Neural-network predictions (not simulated directly).

CsGeSe2TeY (C2), nitrogen incorporated on the selenium sublattice (N_Se), Δμ at the growth limit of lowest defect ΔHf / ML-r²SCAN+rVV10 with HSE06 band edges (remark: further charges may be stable) / defect formation enthalpy with the Fermi energy at midgap: 1.90 eV
Al2Se6Sr3 (C2/c), selenium vacancy (V_Se), Δμ at the growth limit of lowest defect ΔHf / ML-r²SCAN with HSE06 band edges (remark: further charges may be stable) / defect formation enthalpy with the Fermi energy at midgap: 1.55 eV
Al0.625Ga0.375As0.8125P0.1875–In0.125Al0.875P0.75Sb0.25 heterointerface, pseudomorphic on GaAs(001) / ML-HSE06+SOC (remark: this method failed a lab check) / electron barrier from Al0.625Ga0.375As0.8125P0.1875 into In0.125Al0.875P0.75Sb0.25: -0.24 eV
amorphous Y0.7Zr0.3O1.41N0.16 on monolayer WSe2 / ML-r²SCAN with hybrid band edges (remark: a learned potential made the glass; this method failed a lab check) / electron barrier from WSe2 into Y0.7Zr0.3O1.41N0.16: 2.48 eV
W(110) on top of zinc blende-type BP(110) / ML-r²SCAN+rVV10 (remark: this method failed a lab check) / separation work: 3.72 J m-2
melt-quenched amorphous (SiO2)0.72(GeO2)0.16(ZrO2)0.12 / ML-r²SCAN with HSE06's shift (remark: a learned potential made the glass; this method failed a lab check) / estimated Tauc-plot optical bandgap: 6.15 eV
ZrIr3/H-terminated diamond(001) Schottky junction / ML-r²SCAN with HSE06 band edges (remark: this method failed a lab check) / Schottky barrier Φn: 4.40 eV
TbNd3Al4O12 (Pmmn) / ML-r²SCAN+rVV10 / shear elastic modulus: 131 GPa
F8K2Ni3 (R3m) / ML-r²SCAN+U and HSE06 / high-frequency dielectric constant: 2.10
orthorhombic CoB(210) contact to hexagonal SrAgP(0001) / ML-r²SCAN+rVV10 with HSE06 band edges (remark: this method failed a lab check) / Schottky barrier Φn: 1.03 eV
Ga3Ti (Pm-3m), (100) face / ML-r2SCAN meta-GGA / surface energy σ: 0.88 J m-2
Pd(001) on top of fluorite-type CdF2(110) / ML-r²SCAN+rVV10 (remark: this method failed a lab check) / separation work: 1.13 J m-2
AlIrMgZr (P6_3/m) / ML-r2SCAN meta-GGA / me*: 1.10 mₑ
N4Sc3Zn2Zr4 (R3c) / ML-r2SCAN meta-GGA / estimated band gap: 0.00 eV
(Dy,Gd)Ox-inserted amorphous SiO2/HfO2 (inserted cations: 50% Dy, 50% Gd) / ML-r2SCAN meta-GGA (remark: a learned potential made the glass; this method failed a lab check; the HfO2 is largely crystalline) / Vth shift: -0.416 V
AlBi4O12Sb3 (P4_2/mbc) / ML-r²SCAN+D4 / compression modulus: 48.4 GPa
melt-quenched amorphous (Ta2O5)0.303(La2O3)0.227(TiO2)0.319(Nb2O5)0.151 / ML-r2SCAN meta-GGA (remark: a learned potential made the glass) / static dielectric constant: 22.3
FeNb2Sn4Ti16 (R3) / ML-r2SCAN meta-GGA / plasma energy: 1.59 eV
Ti(0001) on top of bixbyite-type Y2O3(110) / ML-r²SCAN+rVV10 with HSE06 band edges / Schottky barrier Φn: 1.18 eV
CuZn(110) on top of matlockite-type LaOBr(001) / ML-r²SCAN+rVV10 with HSE06 band edges / Schottky barrier Φn: 1.93 eV
In0.3125Ga0.6875As0.8125Sb0.1875–MgSe0.3125Te0.6875 heterointerface, pseudomorphic on InP(001) / ML-HSE06+SOC (remark: this method failed a lab check) / hole barrier from In0.3125Ga0.6875As0.8125Sb0.1875 into MgSe0.3125Te0.6875: 0.88 eV
AlTc/a-HfO2 gate stack, interfacial oxygen 2 nm⁻² / ML-r2SCAN meta-GGA (remark: a learned potential made the glass; this method failed a lab check) / eWF: 4.08 eV
Ni3B/Si(001) Schottky junction, with Zr segregated at the interface / ML-r²SCAN with HSE06 band edges (remark: this method failed a lab check) / Schottky barrier Φn: 0.47 eV
CdGaSbSe (R3m), chlorine incorporated on the selenium sublattice (Cl_Se), Δμ at the growth limit of lowest defect ΔHf / ML-r²SCAN+rVV10 with HSE06 band edges (remark: further charges may be stable) / defect formation enthalpy with the Fermi energy at midgap: 0.61 eV
Cs3Sr2LiSi2S8 (I-4m2), Ag on S's site, in the growth that favours it most / ML-r²SCAN+rVV10 with HSE06 band edges (remark: further charges may be stable) / defect formation enthalpy with the Fermi energy at midgap: 1.96 eV
Sr13Al6Si8O (C2/m) / ML-r2SCAN meta-GGA / formation energy: -0.64 eV atom⁻¹
IrNi (Cmcm) / ML-r2SCAN meta-GGA / compression modulus: 286 GPa
orthorhombic Sr3Sn2O7(100)/cubic Ge(110) interface, coincidence cell 3 / ML-r²SCAN+rVV10 (remark: this method failed a lab check) / ideal work of separation (W_sep): 0.73 J m-2
La6Hf2Mg3F32 (C2/c) / ML-r2SCAN meta-GGA / hole mass: 20.6 mₑ
KNbSe2 (R3m) / ML-r2SCAN meta-GGA / r2SCAN high-frequency relative permittivity: 11.3
Ac2Ge2O7 (P2_12_12_1), (103) face, from the bulk band edges / ML-HSE06 hybrid DFT / IP: 7.42 eV
Pd3CuSb (I-4m2) / ML-r2SCAN meta-GGA / estimated band gap: 0.00 eV